# Surrogate-model predictions for possibly hypothetical materials (not calculations)

crystal & space group & functional & result \\
\hline
K₇RbMg₈O₁₂ & #2 & ML-DFT (r2SCAN) & hole mass 10 m_e \\
KMgMoCl₆ & #163 & ML-r²SCAN+U & hole mass 11 m_e \\
Rb₉In₄As₇ & #2 & ML-HSE06 with spin-orbit coupling where it matters, averaged at 300 K, over all directions & mean hole mass in HSE06 3.1 mₑ \\
lanthanum yttriate & #11 & ML-DFT (r2SCAN) & hole mass 2.6 m_e \\
Nb2V7SbO21 & P42/mcm & ML-r²SCAN+U & hole mass 7 m_e \\
Ag₂MnF₆ & #147 & ML-r²SCAN+U & hole mass 6 m_e \\
Fr₅Sr₃AgSb₂As₂ & #1 & ML-r²SCAN+rVV10 & hole mass 2.0 m_e \\
C10H8Br2HgN2S2 & C2/c & ML-r²SCAN+rVV10 & hole mass 5 m_e \\